Neural-network predictions for possibly hypothetical materials

ML-r2SCAN gives Ta3In7Ga3Ru7 (space group P-3) a formation enthalpy of -0.21 eV/atom.